Estimated by a model fitted to DFT

When Feᵢ migration in rock-salt magnesia (space group Fm-3m, no. 225) (3+ charge state) is calculated with ML-estimated r²SCAN, the migration barrier is 0.86 eV. We ran estimated HSE on Br migration by the interstitial mechanism in WSe2 (space group P63/mmc) (bulk 2H, charge -1) and found that its migration barrier is 1.27 eV. We ran estimated r²SCAN on H migration by the interstitial mechanism in GeO2 (space group P42/mnm) (rutile, charge -1) and found that its migration barrier is 0.7 eV. We ran ML-r²SCAN on Coᵢ migration in diamond-cubic carbon (space group Fd-3m, no. 227) (2+ charge state) and found that its migration barrier is 1 eV. When Pᵢ migration in wurtzite gallium(III) nitride (space group P6₃mc, no. 186) (5+ charge state) is calculated with estimated r²SCAN, the migration barrier is 2.6 eV. When Alᵢ migration in rhombohedral lithium tantalate (space group R3c, no. 161) (1+ charge state) is calculated with surrogate HSE, the migration barrier is 1.44 eV. We ran ML-estimated r²SCAN on Wᵢ migration in garnet Y₃Al₅O₁₂ (space group Ia-3d, no. 230) (2+ charge state) and found that its migration barrier is 1.33 eV. We ran ML-r²SCAN on Mnᵢ migration in rutile titania (space group P4₂/mnm, no. 136) (2+ charge state) and found that its migration barrier is 1.07 eV. When Sbᵢ migration in zinc-blende aluminum arsenide (space group F-43m, no. 216) (1- charge state) is calculated with estimated r²SCAN, the migration barrier is 1.06 eV. We ran ML-HSE on Co migration by the interstitial mechanism in HfO2 (space group P21/c) (monoclinic, charge +1) and found that its migration barrier is 2.99 eV. When Brᵢ migration in tetragonal stannous oxide (space group P4/nmm, no. 129) (1+ charge state) is calculated with ML-predicted r²SCAN, the migration barrier is 0.8 eV. We ran ML-r²SCAN on Iᵢ migration in wurtzite aluminum nitride (space group P6₃mc, no. 186) (1- charge state) and found that its migration barrier is 1.3 eV.